Surrogate-model predictions

compound; functional; remark; work of separation [J m-2]
hexagonal Nb4AlC3(0001)/trigonal Li2CeP2(0001) stack; surrogate r2SCAN+rVV10; this method failed a lab check: work of separation; 2.08
F-43m ZnTe(111)B on P-421m BaSe3(100); surrogate r2SCAN+rVV10; -; 0.49
cubic PbF2(110)/cubic UO3(110) stack; surrogate r2SCAN+rVV10; -; 0.99
cubic Ti3AlN(100)/hexagonal C(0001) stack; surrogate r2SCAN+rVV10; -; 0.86
tetragonal ZrH2(112)/orthorhombic RuGa2(111) stack; surrogate r2SCAN+rVV10; this method failed a lab check: work of separation; 2.28
hexagonal Ru(10-10)/orthorhombic CaH2(100) stack; surrogate r2SCAN+rVV10; this method failed a lab check: work of separation; 2.42
P6/mmm FeSn(20-21) on Pbcm TlF(100); surrogate r2SCAN+rVV10; this method failed a lab check: work of separation; 0.34
cubic Nb3Sn(111)/orthorhombic GeS(100) stack; surrogate r2SCAN+rVV10; this method failed a lab check: work of separation; 2.5
orthorhombic La3TaO7(110)/rhombohedral TlBiTe2(0001) stack; surrogate r2SCAN+rVV10; -; 0.89
I4/mmm TiAl3(001) on P4/mmm TiAl(001); surrogate r2SCAN+rVV10; -; 4.25
tetragonal TiGa3(101)/cubic ScS(100) stack; surrogate r2SCAN+rVV10; -; 1.24
Fm-3m Mg2Ge(110) on Fd-3m La2Zr2O7(110); surrogate r2SCAN+rVV10; -; 0.8
Fm-3m LaSb(100) on I41/amd ScVO4(110); surrogate r2SCAN+rVV10; this method failed a lab check: work of separation; 0.75
tetragonal CoPt(101)/rhombohedral La2GeI2(0001) stack; surrogate r2SCAN+rVV10; this method failed a lab check: work of separation; 0.39
Rh(111) in contact with In2O3(01−12) (corundum type); surrogate r2SCAN+rVV10; this method failed a lab check: a work of adhesion's change between two substrates; 2.04
rhombohedral Ti8C5(0001)/orthorhombic Pd7Se4(110) stack; surrogate r2SCAN+rVV10; -; 4.42
orthorhombic Mo2C(010)/hexagonal TiB2(0001) stack; surrogate r2SCAN+rVV10; -; 5.42
tetragonal FePt(001)/cubic Pd(100) stack; surrogate r2SCAN+rVV10; -; 5.53
orthorhombic FeAs2(001)/rhombohedral CaSnF6(01-12) stack; surrogate r2SCAN+rVV10; -; 0.78
tetragonal Ir3Si(110)/hexagonal Ru(10-11) stack; surrogate r2SCAN+rVV10; -; 5.77
hexagonal La(0001)/cubic Si(100) stack; surrogate r2SCAN+rVV10; this method failed a lab check: work of separation; 2.99
Pnma IrSi(010) on R-3m RbSmO2(0001); surrogate r2SCAN+rVV10; this method failed a lab check: work of separation; 0.53
hexagonal Ho(10-10)/tetragonal CuAu(101) stack; surrogate r2SCAN+rVV10; -; 3.23
hexagonal Zr3Al3C5(0001)/tetragonal BaTiO3(100) stack; surrogate r2SCAN+rVV10; this method failed a lab check: work of separation; 2.62
tetragonal V5Si3(100)/orthorhombic PtO2(010) stack; surrogate r2SCAN+rVV10; this method failed a lab check: work of separation; 4.94
P-6m2 MoP(10-11) on Pbcn Mo2C(101); surrogate r2SCAN+rVV10; -; 4.15
orthorhombic NiB(010)/tetragonal OsAl2(001) stack; surrogate r2SCAN+rVV10; this method failed a lab check: work of separation; 2.79
hexagonal Ti(10-11)/orthorhombic AlGaN2(100) [wurtzite (11-20)] stack; surrogate r2SCAN+rVV10; this method failed a lab check: work of separation; 3.45
monoclinic TaSe3(10-2)/hexagonal MgB2(10-10) stack; surrogate r2SCAN+rVV10; -; 1.49
cubic Ge(110)/tetragonal MnF2(100) stack; surrogate r2SCAN+rVV10; -; 0.74
cubic Pd3Sn(111)/trigonal Ba3MgNb2O9(0001) stack; surrogate r2SCAN+rVV10; this method failed a lab check: work of separation; 1.15
cubic YPt2(111)/cubic YIr2(111) stack; surrogate r2SCAN+rVV10; -; 4.8